compound; space group; case; theory; remark; result
Zr4Ti2Ni3Au3; Pm-3m; -; ML-r2SCAN; -; bulk modulus K 148 GPa
Mn5Ru4Pt; R-3m; (10-11) surface; ML-r2SCAN; -; surface energy σ 2.46 J/m²
BaMg2Cl6; P-31m; -; ML-r2SCAN; -; electronic contribution to the dielectric constant 2.66
non-crystalline Ni₂₄Se₃₉Ga₃₇; -; -; ML-r2SCAN; a learned potential made the glass; zero-frequency dielectric constant 14.2
Cs₃Bi(AsO₄)₂; No. 164; -; ML-HSE06; -; estimated band gap 4.39 eV
InSnAsSe; No. 156; -; ML-HSE06; -; estimated band gap 0.59 eV
Fm3̄m magnesium oxide (100) on top of P4̄3m copper vanadium selenide (100); -; -; ML-r2SCAN+rVV10 with HSE06 band edges; -; valence band lineup (MgO measured from Cu₃VSe₄) -1.53 eV
chromium diboride/beryllium telluride (110); -; -; ML-r2SCAN with HSE06 band edges; this method failed a lab check; n-type Schottky barrier 1.61 eV